Formula  Space group  Theory  Resistivity times mean free path along best axis [×10⁻¹⁶ Ω m²]
HfTaSi  Pnma  ML-r2SCAN meta-GGA  13